Approximate values from a learned model for known or invented materials:

CoVO4 (space group P-1); ML-r²SCAN+U; energy separation to the next valence band of the same spin 0.021 eV
LaTlUCl6 (space group P-31c); ML-r²SCAN+U; energy separation to the next valence band of the same spin 0.000 eV
Sr2InMoO6 (space group I4/mmm); ML-r²SCAN+U; energy separation to the next valence band of the same spin 1.676 eV
Sc3CrV2(PO4)6 (space group P1); ML-r²SCAN+U; energy separation to the next valence band of the same spin 0.064 eV
CuHg2BSe4 (space group I-42m); ML-r²SCAN; energy separation to the next valence band of the same spin 0.011 eV
MoH4FeCl3 (space group P1); ML-r²SCAN+U+rVV10; energy separation to the next valence band of the same spin 0.099 eV
ordered Ba0.5Sr0.5FeF5 (space group P-1); ML-r²SCAN+U; energy separation to the next valence band of the same spin 0.006 eV
CsRb5ZnMnO5 (space group Cm); ML-r²SCAN+U; energy separation to the next valence band of the same spin 0.026 eV
Mn2Br3F (space group Cc); ML-r²SCAN+U+rVV10; energy separation to the next valence band of the same spin 0.024 eV
Ac2MoPuN6 (space group P21/c); ML-r²SCAN; energy separation to the next valence band of the same spin 0.026 eV
RbMgRuCl6 (space group C2); ML-r²SCAN+rVV10; energy separation to the next valence band of the same spin 0.061 eV
MnCrH2I8 (space group P-1); ML-r²SCAN+U+rVV10; energy separation to the next valence band of the same spin 0.026 eV
Mn2(AsO4)(OCs) (space group Pnnm); ML-r²SCAN+U; energy separation to the next valence band of the same spin 0.003 eV
Mg2MnRh2Si3O12(OH) (space group P21/m); ML-r²SCAN+U; energy separation to the next valence band of the same spin 0.006 eV
BaCr2O2(PO4)2 (space group P1); ML-r²SCAN+U; energy separation to the next valence band of the same spin 0.106 eV
CeSeI (space group P21/c); ML-r²SCAN+rVV10; energy separation to the next valence band of the same spin 0.000 eV